Estimated by a model fitted to DFT

At the ML-predicted r2SCAN+rVV10 level, ZnTe(111)A with an InAs(111)A overlayer shows a work of separation of 0.99 J m-2.
According to ML-predicted r2SCAN+rVV10, Imm2 Cu2GeTe3(010) on P63/mmc CuAlO2(10-10) (remark: this method failed a lab check: work of separation) has a work of separation of 0.37 J m-2.